README: all listed values are machine-learned estimates of what the stated method would give and should not be cited as calculations or measurements. Some random noise has been added.

For a zirconium-on-germanium substitution next to a missing oxygen atom (ZrGe–VO) in tetragonal germanium dioxide, we find the ML-predicted HSE06 binding energy of the complex (energy released on pairing) for neutral defects to be -0.2 eV.
Next is Ru$_{In}$–V$_{Ga}$ in CuAu-I ordered InGaAs$_{2}$ (No. 115, alloy in an ordered configuration), where ML-predicted HSE06 puts the complex binding energy (neutral pair from neutral constituents, positive = bound) at 0.5 eV.
As for P replacing Ti paired with an O vacancy defect in rutile titanium dioxide (P42/mnm), the Eb (positive = bound) for neutral defects with ML-predicted HSE06 comes out at about 0.8 eV.
Within the ML-predicted HSE06 approximation, the complex binding energy (neutral defects, positive = bound) for Sb on O's site next to interstitial Au in MgO (Fm-3m) takes the value about 2.7 eV.
When H on As's site next to interstitial vanadium in cubic BAs (F-43m) is treated with ML-predicted HSE06, the binding energy (positive if they attract) (between neutral defects) is 2.7 eV.
